Values estimated by a neural network:

We ran ML-DFT-r2SCAN on K2(N3)I (space group P4/mbm) and found that its me* is 0.7 m0.

When AgTeF5 (space group C2/c) is calculated with ML-DFT-r2SCAN, the me* is 1.3 m0.

We ran ML-r2SCAN+rVV10 on OsK2O2Br4 (space group I4/mmm) and found that its me* is 1.6 m0.

When SbH3Si2O4F6 (space group Cc) is calculated with ML-r2SCAN+rVV10, the me* is 1.8 m0.

We ran ML-DFT-r2SCAN on CsBi(SO3)2 (space group C2/m) and found that its me* is 1.3 m0.

We ran ML-DFT-r2SCAN on Lu2Ti2O7 (lutetium titanate) (space group Fd-3m) and found that its me* is 1.2 m0.

When InY3Te6 (space group Fdd2) is calculated with ML-DFT-r2SCAN, the me* is 0.5 m0.

We ran ML-r2SCAN+U on Mn2HfO6 (space group Cm) and found that its me* is 2.5 m0.

We ran ML-DFT-r2SCAN on Re2KRb3O8 (space group P-3m1) and found that its me* is 5 m0.

We ran ML-DFT-r2SCAN on Cu2SiTe4P3W2 (space group P-1) and found that its me* is 0.8 m0.

When Ba3BU2O9 (space group Cm) is calculated with ML-r2SCAN+U, the me* is 7 m0.

When CdK2Po2 (space group Ibam) is calculated with ML-r2SCAN+rVV10, the me* is 0.18 m0.

We ran ML-r2SCAN, without spin-orbit coupling, over all directions on Cs3SbSe4 (space group R3c) and found that its me* is 1.0 m0.

When HfSr6Se8 (space group Fm-3m) is calculated with ML-HSE06 with spin-orbit coupling where it matters, over all directions, the me* is 0.6 m0.

We ran ML-DFT-r2SCAN on Be4Hf2O7(OH)2 (space group Cmc21) and found that its me* is 1.8 m0.

When Ac8Se9S3 (space group Cm) is calculated with ML-DFT-r2SCAN, the me* is 0.7 m0.

We ran ML-r2SCAN+U+rVV10 on LiCl2·2H2O (space group C2/m) and found that its me* is 0.5 m0.

When V2CaRb2O7 (space group I4/mmm) is calculated with ML-DFT-r2SCAN, the me* is 0.8 m0.

We ran ML-DFT-r2SCAN on Ag3InI6O18 (space group P-1) and found that its me* is 1.4 m0.

We ran ML-r2SCAN+U on WCoBO6 (space group Pbca) and found that its me* is 3 m0.

When Mg2Al2BiSbAu2N8 (space group Pmn2_1) is calculated with ML-DFT-r2SCAN, the me* is 0.5 m0.

We ran ML-r2SCAN+U on CsAgCuF5 (space group C2/c) and found that its me* is 4 m0.

When C9H14AgS3O5 (space group P-1) is calculated with ML-r2SCAN+rVV10, the me* is 6 m0.

We ran ML-DFT-r2SCAN on TlK4F5 (space group I4/m) and found that its me* is 1.0 m0.

We ran ML-r2SCAN+rVV10 on Li5H3NOS (space group P4/n) and found that its me* is 0.7 m0.

We ran ML-r2SCAN+rVV10 on KMg2IBi2 (space group Pna2_1) and found that its me* is 0.27 m0.

When Sr6Nb2O11 (space group P1) is calculated with ML-r2SCAN+rVV10, the me* is 2.1 m0.

When Al3Ta3CaSr7O20 (space group C2/m) is calculated with ML-DFT-r2SCAN, the me* is 0.9 m0.

We ran ML-r2SCAN+U on Mo3SnLi2O8 (space group P6_3mc) and found that its me* is 7 m0.

We ran ML-r2SCAN+rVV10 on NaCsSe (space group P4/nmm) and found that its me* is 0.3 m0.

When S12H17V3O3 (space group P-1) is calculated with ML-r2SCAN+rVV10, the me* is 16 m0.

We ran ML-DFT-r2SCAN on BeZn3S4 (space group I-42m) and found that its me* is 0.25 m0.